Co2(PO4)Cl (space group C2/c) | ML-r²SCAN | hole effective mass: 6.1 m_e
Bi2Ge3Se6 (space group No. 160) | ML-r²SCAN+rVV10 (remark: without LO-TO splitting) | highest Γ-point phonon frequency: 213 cm^-1
amorphous Ti56La29Sc15 oxide | ML-r²SCAN+rVV10 (remark: a learned potential made the glass) | ρ: 4.78 g cm⁻³
Cs2Pu4Se3O18 (space group No. 35) | ML-r²SCAN+U and HSE06 | ε_inf: 3.52